- amorphous GaSbTeSe (atomic ratio Ga:Sb:Te:Se = 7:13:16:64): ML-hybrid DFT (HSE06) (remark: a learned potential made the glass) estimated energy gap excluding band tails 1.46 eV
- amorphous Sb22Ga7S42Se29: ML-r2SCAN+D3 (remark: a learned potential made the glass) estimated energy gap excluding band tails 1.21 eV
- amorphous Si–Ta–Sc–O (21.9 at.% Si, 6 at.% Ta, 5.3 at.% Sc and 66.8 at.% O): ML-hybrid DFT (HSE06) (remark: a learned potential made the glass) estimated gap with tail states 5.29 eV
- amorphous GeTe (atomic ratio Ge:Te = 13:87): ML-r2SCAN+D3 (remark: a learned potential made the glass) estimated energy gap excluding band tails 0.90 eV
- amorphous AlGeAsSeS (atomic ratio Al:Ge:As:Se:S = 17:16:12:10:45): ML-r2SCAN+D3 (remark: a learned potential made the glass) estimated energy gap excluding band tails 2.15 eV
- amorphous As49Ge13Se13S25: ML-r2SCAN+D3 (remark: a learned potential made the glass) estimated energy gap excluding band tails 1.59 eV
- amorphous Mg–Si–Sr–O (21.4 at.% Mg, 16 at.% Si, 4.6 at.% Sr and 58 at.% O): ML-DFT (r2SCAN) (remark: a learned potential made the glass) estimated gap with tail states 4.18 eV
- amorphous As20Sb22Te58: ML-hybrid DFT (HSE06) (remark: a learned potential made the glass) estimated energy gap excluding band tails 1.23 eV
- amorphous Se79Sc21 oxide: ML-hybrid DFT (HSE06) (remark: a learned potential made the glass) estimated gap with tail states 4.48 eV
- amorphous Si53Y28La19 oxynitride with 19% N: ML-DFT (r2SCAN) (remark: a learned potential made the glass) estimated gap with tail states 3.61 eV
- amorphous Si–Sr–O (32.7 at.% Si, 1 at.% Sr and 66.3 at.% O): ML-hybrid DFT (HSE06) (remark: a learned potential made the glass) estimated gap with tail states 5.97 eV
- amorphous Si–Sr–Al–O (19.3 at.% Si, 12.4 at.% Sr, 6.9 at.% Al and 61.4 at.% O): ML-DFT (r2SCAN) (remark: a learned potential made the glass) estimated gap with tail states 4.34 eV